Machine-learning estimates, not calculations

{"compound": "diamond cubic Si", "space_group": "Fd-3m", "system": "Se on Si's site next to interstitial H", "method": "estimated HSE06", "binding energy (positive if they attract) (Fermi level at the valence band's top) [eV]": 0.33}
{"compound": "wurtzite ZnO", "system": "Cl_i–Mg_Zn complex", "method": "ML-predicted HSE06", "binding energy (positive if they attract) (Fermi level at mid-gap) [eV]": 0.13}
{"compound": "alpha-quartz SiO2", "space_group": "P3221", "system": "C on Si's site next to interstitial Cr", "method": "ML-predicted HSE06", "binding energy (positive if they attract) (between neutral defects) [eV]": 1.5}
{"compound": "C", "space_group": "Fd-3m", "system": "Sn on C's site next to interstitial Na", "method": "ML-HSE06", "binding energy (positive if they attract) (Fermi level at mid-gap) [eV]": 0.03}
{"compound": "ordered Hf0.5Zr0.5O2", "space_group": "#7", "system": "Fe_i–Na_Zr complex, an ordered alloy", "method": "surrogate HSE06", "binding energy (positive if they attract) (Na_Zr(-2) + Fe_i(+3) → Na_Zr–Fe_i(+1)) [eV]": 2.79}
{"compound": "cubic Y2O3", "space_group": "Ia-3", "system": "In on Y's site next to interstitial O", "method": "ML-predicted HSE06", "binding energy (positive if they attract) (In_Y(0) + O_i(+2) → In_Y–O_i(+2)) [eV]": 0.43}
{"compound": "zinc-blende GaSb", "space_group": "F-43m", "system": "B on Ga's site next to P on Sb's site", "method": "surrogate HSE06", "binding energy (positive if they attract) (B_Ga(0) + P_Sb(0) → B_Ga–P_Sb(0)) [eV]": -0.35}
{"compound": "α-Al2O3", "space_group": "#167", "system": "Cr_i–Ca_Al complex", "method": "ML-HSE06", "binding energy (positive if they attract) (Ca_Al(0) + Cr_i(+3) → Ca_Al–Cr_i(+3)) [eV]": 0.92}
{"compound": "wurtzite GaN", "system": "S_N–La_Ga complex", "method": "ML-HSE06", "binding energy (positive if they attract) (Fermi level at the conduction band's bottom) [eV]": -0.11}
{"compound": "alpha-SnO", "space_group": "#129", "system": "Sb_Sn–S_O complex", "method": "estimated HSE06", "binding energy (positive if they attract) (S_O(0) + Sb_Sn(+1) → S_O–Sb_Sn(+1)) [eV]": -0.02}
{"compound": "3C-SiC", "space_group": "#216", "system": "vanadium incorporated on the silicon sublattice complexed with niobium incorporated on the carbon sublattice", "method": "estimated HSE06", "binding energy (positive if they attract) (between neutral defects) [eV]": 1.64}
{"compound": "MgO", "space_group": "#225", "system": "Cr_i–F_O complex", "method": "surrogate HSE06", "binding energy (positive if they attract) (between neutral defects) [eV]": 0.69}
{"compound": "cubic ZnSe", "system": "Nb_Zn–Li_Zn complex", "method": "surrogate HSE06", "binding energy (positive if they attract) (Li_Zn(-1) + Nb_Zn(0) → Li_Zn–Nb_Zn(-1)) [eV]": 0.08}
{"compound": "monoclinic HfO2", "space_group": "P21/c", "system": "Mg on Hf's site next to Mn on Hf's site", "method": "ML-estimated HSE06", "binding energy (positive if they attract) (Fermi level at the host's own trapped hole's level) [eV]": -0.3}
{"compound": "anatase TiO2", "space_group": "#141", "system": "Cl_O–Be_Ti complex", "method": "surrogate HSE06", "binding energy (positive if they attract) (Be_Ti(0) + Cl_O(+1) → Be_Ti–Cl_O(+1)) [eV]": 2}
{"compound": "2H-WSe2", "space_group": "P63/mmc", "system": "Cl on Se's site next to Ga on W's site", "method": "ML-estimated HSE06", "binding energy (positive if they attract) (Cl_Se(+1) + Ga_W(-3) → Cl_Se–Ga_W(-2)) [eV]": 1.83}
{"compound": "argutite (GeO2)", "system": "Si_Ge–Fe_Ge complex", "method": "estimated HSE06", "binding energy (positive if they attract) (Fe_Ge(-1) + Si_Ge(0) → Fe_Ge–Si_Ge(-1)) [eV]": 0.1}
{"compound": "beta-Ga2O3", "space_group": "#12", "system": "Co_i–S_O complex", "method": "ML-HSE06", "binding energy (positive if they attract) (S_O(0) + Co_i(+1) → S_O–Co_i(+1)) [eV]": -0.05}
{"compound": "wurtzite AlN", "space_group": "P63mc", "system": "Y on Al's site next to interstitial Cl", "method": "surrogate HSE06", "binding energy (positive if they attract) (Y_Al(0) + Cl_i(0) → Y_Al–Cl_i(0)) [eV]": 0.53}
{"compound": "h-BN", "space_group": "#194", "system": "P_N–N_B complex", "method": "estimated HSE06", "binding energy (positive if they attract) (Fermi level at mid-gap) [eV]": 2.86}
{"compound": "monoclinic ZrO2", "space_group": "P21/c", "system": "interstitial C next to interstitial vanadium (V, which isn't a vacancy)", "method": "estimated HSE06", "binding energy (positive if they attract) (Fermi level at the conduction band's bottom) [eV]": 0.83}
{"compound": "cubic In2O3", "system": "Y_In–Y_In complex", "method": "ML-estimated HSE06", "binding energy (positive if they attract) (Fermi level at the host's own trapped hole's level) [eV]": -0.02}
{"compound": "sphalerite ZnTe", "system": "Y_Zn–In_Zn complex", "method": "ML-predicted HSE06", "binding energy (positive if they attract) (In_Zn(+1) + Y_Zn(-1) → In_Zn–Y_Zn(0)) [eV]": 0.39}
{"compound": "Cu2O", "space_group": "#224", "system": "Vac_O–Si_Cu complex", "method": "ML-HSE06", "binding energy (positive if they attract) (Si_Cu(0) + v_O(0) → Si_Cu–v_O(0)) [eV]": 0.12}